Estimates for ideal, clean interfaces

| Formula | Method | Work of separation W_sep [J m-2] |
|---|---|---|
| orthorhombic Ba2ZnBi2(110) deposited on cubic BeSe(110) | ML-estimated r2SCAN+rVV10 | 0.51 |
| cubic ScSb(100) deposited on cubic ScAl3(111) | ML-estimated r2SCAN+rVV10 | 1.49 |